Q: What does ML-HSE06 + spin-orbit coupling give for GaAs0.5Sb0.5/In0.8125Ga0.1875As on InP(110) (remark: this method failed a lab check)?
A: The CBO (In₀.₈₁₂₅Ga₀.₁₈₇₅As relative to GaAs₀.₅Sb₀.₅) is -0.53 eV.